Estimates, from a fitted model

Columns: ML-estimated formation enthalpy [eV/at.]; ML-estimated maximum zone-centre phonon frequency [cm⁻¹]; ML-estimated melting temperature T_m [K]; ML-estimated Debye characteristic temperature [K]
YClS = -2.52 321 1500 252
ZrIn₃ = -0.36 177 1460 293
Ca₂LuNbO₆ = -3.42 780 2534 481
Pb₂PdO₃ = -0.97 549 1206 199
ScBr3 = -1.99 283 1009 165
SbTeBr = -0.33 189 675 148
Hg₃N₂ (mercuric nitride) = 0.44 549 765 140
Na₃GaH₆ = -0.18 1690 583 376
Li2Ni = -0.02 437 758 347
AgSnF₅ = -2.21 623 712 223
KNd₂Co₃Ge₁₃ = -0.36 284 1158 326
SmH₁₂Br₃O₆ = -1.29 3182 563 258
CdCu = -0.04 163 1021 231
Sc₂O = -2.23 424 2242 538
Ba₃Y₆FeCu₃S₁₆ = -1.92 360 1605 292
K2CS3 = -0.84 1180 689 205